crystalline Hf3Tl on an amorphous ZrO2 substrate
functional: ML-r²SCAN
remark: a learned potential made the glass; this method failed a lab check
effective work function: 3.59 eV